Machine-learning estimates, not calculations

Task: estimate the surrogate r²SCAN+rVV10 result for a film of cubic zinc sulfide (111)B on trigonal hafnium diselenide (0001).
Answer: work of separation per unit area 0.33 J m-2

Task: estimate the surrogate r²SCAN+rVV10 result for P42/mnm Ti2N(111) on P-3m1 PdTe2(0001).
Answer: work of separation per unit area 2.63 J m-2

Q: What does surrogate r²SCAN+rVV10 give for P42/mmc PtS(101) on R3c BiAlO3(11-20)?
A: The work of separation per unit area is 0.91 J m-2.

Task: estimate the surrogate r²SCAN+rVV10 result for a film of C15 NdMg2(111) on bcc sodium(111).
Answer: work of separation per unit area 1.04 J m-2